## Ti3MnCo3Ge2 (P-62m)
ML-r2SCAN results
ω$_{p}$,max: 2.82 eV